# Learned estimates of DFT results for possibly hypothetical materials

According to ML-DFT (r2SCAN), hexagonal Al₈Fe₃Cu₄Ir [P6̄2c, No. 190] has a 650 nm reflectance of 56.2 %.
At the ML-DFT (r2SCAN) level, hexagonal Ti₄C₂SbTe [P6̄m2, No. 187] shows a 650 nm reflectance of 53.2 %.